Machine-learning estimates, not calculations

{"compound": "monoclinic Ga2O3", "system": "complex formed by Ga-site Li and a Mn interstitial", "method": "ML-DFT-HSE06", "remark": "shallow levels aren't counted", "transition level above valence band (0/-1) [eV]": 3.67}
{"compound": "cubic Sc2O3", "system": "complex formed by O-site Se and O-site Se", "method": "ML-DFT-HSE06", "remark": "shallow levels aren't counted", "transition level above valence band (+6/+4) [eV]": 0.17}